Within ML-HSE, interstitial N in Ge3N4 [I-43d] (remark: further charges may be stable) is found to have a transition level above valence band (0/-1) of 2.58 eV. amorphous Te0.54Ge0.35As0.11 was studied in ML-r²SCAN+rVV10 (remark: a learned potential made the glass), where its Young's modulus equals 24.4 GPa.